Estimates, from a fitted model

# ML-estimated a lattice parameter [Å]; ML-estimated volume per atom [Å³]; ML-estimated heat of formation [eV atom⁻¹]; ML-estimated thermal conductivity κ [W/(m K)]
Zr$_{0.34}$Hf$_{0.66}$C$_{0.96}$ [Fm-3m] | 4.309 12.9 -1.1 34.0
Pr$_{3}$BiF$_{3}$ [I4$_{1}$32] | 8.54 22 -2.9 2.85
Nb$_{3.8}$Al$_{0.2}$ [Pm-3n] | 4.814 17.9 -0.05 18.5
Bi$_{1.6}$Pb$_{0.4}$Pd [I4/mmm] | 5.031 24 -0.23 17.3
BaRhSn$_{3}$ [I4mm] | 4.864 26 -0.65 17.8
Cs$_{2}$WO$_{0.31}$Cl$_{5.69}$ [Fm-3m] | 10.94 30 -1.7 0.71
LiGaTi [P-6m2] | 4.799 16.1 -0.38 9.6
CdSb$_{2}$Se$_{4}$ [Fd-3m] | 10.14 27 -0.37 0.82
GaCoMoN$_{3}$ [P6$_{3}$mc] | 3.827 10.4 -0.40 8.4
MnFeBi$_{2}$S$_{5}$ [I4/mcm] | 6.65 22 -0.53 1.06
LiBaN [Fm-3m] | 4.883 19.8 -0.57 2.02
Mn$_{4}$CoSnB$_{2}$ [I4/mcm] | 5.630 11.4 -0.25 9.8
PbLaAlO4 [I4/mmm] | 4.019 13.5 -2.9 2.31
Sr$_{1.92}$Ca$_{0.08}$NiWO$_{6}$ [I4/m] | 5.526 12.2 -2.6 2.91
Ce$_{0.3}$La$_{0.7}$Ni$_{9}$Si$_{4}$ [I4/mcm] | 8.48 12.8 -0.56 11.9
Li$_{6}$PbO$_{5}$ [I4mm] | 5.523 9.7 -1.8 3.59